Learned estimates of DFT results (not simulated directly)

formula & space group & case & functional & remark & transition level above valence band (0/-1) [eV] \\
\hline
Ag2V4O11 & C2/m, #12 & Si_V & ML-r2SCAN with HSE06 band edges & further charges may be stable & 0.75 \\
Zn2PN3 & Cmc21 & W on N's site & ML-DFT-HSE06 & further charges may be stable & 2.76 \\